Estimated by a model fitted to DFT

formula & functional & work of separation [J/m²] \\
\hline
tetragonal Hf$_{2}$Si (001)/fcc Pt (100) junction & ML-r2SCAN+rVV10 & 6.88 \\